Estimates for ideal, clean interfaces

1. TiSi (110) on Ba3SiO5 (112): surrogate r²SCAN+rVV10 (remark: this method failed a lab check: work of separation) work of separation 1.16 J/m²
2. Au (001)/rhombohedral perovskite-structured LaAlO3 (11−20) interface: surrogate r²SCAN+rVV10 (remark: this method failed a lab check: a work of adhesion's change between two substrates) work of separation 0.88 J/m²
3. AlInN2 (010) [wurtzite (10-10)] on Bi2GeO5 (100): surrogate r²SCAN+rVV10 work of separation 1.49 J/m²
4. Ag (001)/fluorite-structured CeO2 (110) interface: surrogate r²SCAN+rVV10 (remark: this method failed a lab check: a work of adhesion's change between two substrates) work of separation 0.94 J/m²
5. R3m NiS(02-21) on P-31m Ta2N(10-10): surrogate r²SCAN+rVV10 work of separation 3.25 J/m²
6. Al (100) on Mo (100): surrogate r²SCAN+rVV10 work of separation 4.69 J/m²
7. TaP (103) on BaGeF6 (01-12): surrogate r²SCAN+rVV10 (remark: this method failed a lab check: work of separation) work of separation 0.85 J/m²
8. Bi2O2Se (101) on CdTe (110): surrogate r²SCAN+rVV10 work of separation 0.26 J/m²
9. Pm-3m YbHg(110) on Fd-3m Bi2Sn2O7(110): surrogate r²SCAN+rVV10 (remark: this method failed a lab check: work of separation) work of separation 2.36 J/m²
10. ZrSi2 (010) on YB2 (11-20): surrogate r²SCAN+rVV10 work of separation 3.45 J/m²
11. TaN (10-11) (P-62m) on LaZn (100): surrogate r²SCAN+rVV10 work of separation 2.65 J/m²
12. YP (100) on ThRh3 (100): surrogate r²SCAN+rVV10 work of separation 4.31 J/m²
13. TaNi3 (010) on SiC (110) (F-43m): surrogate r²SCAN+rVV10 (remark: this method failed a lab check: work of separation) work of separation 4.2 J/m²
14. NbRu (101) on Ni3C (10-14): surrogate r²SCAN+rVV10 work of separation 4.42 J/m²
15. Ba2CaWO6 (001) on LaYO3 (100): surrogate r²SCAN+rVV10 work of separation 1.28 J/m²
16. Cu2SnTe3 (010) on Rb2HgO2 (101): surrogate r²SCAN+rVV10 (remark: this method failed a lab check: work of separation) work of separation 0.34 J/m²